Task: estimate the ML-r2SCAN meta-GGA result for a dilute Fe solute in Nb (Im-3m).
Answer: enthalpy of solution from the pure element 0.4 eV

Task: estimate the ML-r2SCAN with HSE06 band edges result for interstitial Zr (Zrᵢ) in O₄Zn₂Zr (Pbam, No. 55) (remark: further charges may be stable).
Answer: (+/0) charge transition level above the VBM 4.1 eV

Task: estimate the ML-r2SCAN meta-GGA result for BaNa₂ (C222₁, No. 20).
Answer: estimated E_gap 0.0 eV

Q: What does ML-r2SCAN+rVV10 give for bilayer Sr2N (remark: this method failed a lab check)?
A: The work of separation W_sep is 0.47 J/m2.

Q: What does ML-r2SCAN meta-GGA give for the (11-20) ordered Sn₀.₁₂₅Ge₀.₈₇₅P₂ surface (P3m1, No. 156)?
A: The ionization energy is 5.1 eV.

Task: estimate the ML-r2SCAN meta-GGA result for Nb₃Pd₂Te (I4/mmm, No. 139).
Answer: formation energy from the elements -0.3 eV per atom

Q: What does ML-DFT (PBEsol) give for the (0001) NiRh₂Sb₃ surface (P6₃/mmc, No. 194)?
A: The surface formation energy is 1.2 J/m2.

Q: What does ML-HSE06 hybrid DFT give for Ag₂CdSe₄Si (I-42m, No. 121)?
A: The high-frequency dielectric constant ε∞ is 6.5.

Q: What does ML-r2SCAN meta-GGA give for Ca and Eu on each other's sites in Rb2CaEuSb2 (P-4m2) (charge: 0)?
A: The formation energy of a close antisite pair is 0.3 eV.

Task: estimate the ML-r2SCAN+rVV10 result for SrZn₅ (P6/mmm, No. 191).
Answer: bulk modulus B 68 GPa

Task: estimate the ML-r2SCAN meta-GGA result for the (112) surface of YVO4 (Cmcm).
Answer: ionization energy 7.2 eV

Task: estimate the ML-r2SCAN+rVV10 result for Fr₂MnS₄Ti (P-1, No. 2).
Answer: average electron effective mass 5 m0

Task: estimate the ML-r2SCAN meta-GGA result for the (112) Al₅IrPa surface (P4/mmm, No. 123).
Answer: surface formation energy 1.7 J/m2

Q: What does ML-r2SCAN with HSE06 band edges give for interstitial F in SrF2 (Pnma) (in the growth that favours it most) (remark: further charges may be stable)?
A: The formation energy ΔEf with the Fermi level at the center of the bandgap is -0.3 eV.

Q: What does ML-r2SCAN meta-GGA give for O₆PdScSr₂ (R-3, No. 148) (remark: without LO-TO splitting)?
A: The highest optical phonon frequency at Γ is 730 cm^-1.

Task: estimate the ML-r2SCAN+rVV10 result for a single Mn ↔ Te site swap in manganese ditelluride (MnTe₂) (P-3m1, No. 164) (charge: 0).
Answer: formation energy of a close antisite pair 2.7 eV